Estimated by a model fitted to DFT

We ran ML-r²SCAN+rVV10 on a film of C49 ZrSi2(021) on cubic Si(110) (remark: this method failed a lab check: work of separation) and found that its work of separation (WoS) is 2.3 J/m².

We ran ML-r²SCAN+rVV10 on a film of tetragonal MoO2(101) on cubic PrB6(111) and found that its work of separation (WoS) is 2.1 J/m².

When a film of orthorhombic PtGe2(010) on cubic LaN(100) is calculated with ML-r²SCAN+rVV10 (remark: this method failed a lab check: work of separation), the work of separation (WoS) is 1.5 J/m².

When a film of NaCl-type PaAs(100) on monoclinic HfTe3(001) is calculated with ML-r²SCAN+rVV10, the work of separation (WoS) is 1.1 J/m².

When a film of tetragonal Mn2Au(110) on cubic LaMg(100) is calculated with ML-r²SCAN+rVV10, the work of separation (WoS) is 2.2 J/m².

When a film of H-phase Ti2AlN(0001) on monoclinic CoGe(100) is calculated with ML-r²SCAN+rVV10, the work of separation (WoS) is 4.3 J/m².

We ran ML-r²SCAN+rVV10 on the Ni2B(101)/Mg(0001) interface (remark: this method has passed no lab check, and failed one on pairs that react) and found that its interfacial cleavage energy is 3 J/m².

When a film of hexagonal ScB2(10-11) on cubic FeCo(110) is calculated with ML-r²SCAN+rVV10, the work of separation (WoS) is 4.1 J/m².

When C2/c ZnSiO3(110) on I-42d ZnCN2(110) is calculated with ML-r²SCAN+rVV10, the work of separation (WoS) is 0.8 J/m².

When F-43m InP(110) on P-3m1 BaMg2Bi2(0001) is calculated with ML-r²SCAN+rVV10, the work of separation (WoS) is 0.8 J/m².

When a film of hexagonal Be(0001) on tetragonal Pr2O2Te(101) is calculated with ML-r²SCAN+rVV10 (remark: this method failed a lab check: work of separation), the work of separation (WoS) is 0.9 J/m².

When a film of hexagonal Ti(0001) on monoclinic TiS3(001) is calculated with ML-r²SCAN+rVV10 (remark: this method failed a lab check: work of separation), the work of separation (WoS) is 4 J/m².

When Pm-3m BaSnO3(110) on Amm2 BaTiO3(100) is calculated with ML-r²SCAN+rVV10, the work of separation (WoS) is 1.5 J/m².

When a film of tetragonal Rb2CaH4(001) on trigonal MgCl2(0001) is calculated with ML-r²SCAN+rVV10, the work of separation (WoS) is 0.1 J/m².

When a film of rhombohedral CaCN2(01-12) on tetragonal Cu2ZnGeS4(001) is calculated with ML-r²SCAN+rVV10, the work of separation (WoS) is 0.6 J/m².

When the Nb2C(01−11)/Ni(111) interface is calculated with ML-r²SCAN+rVV10 (remark: this method has passed no lab check, and failed one on pairs that react), the interfacial cleavage energy is 4 J/m².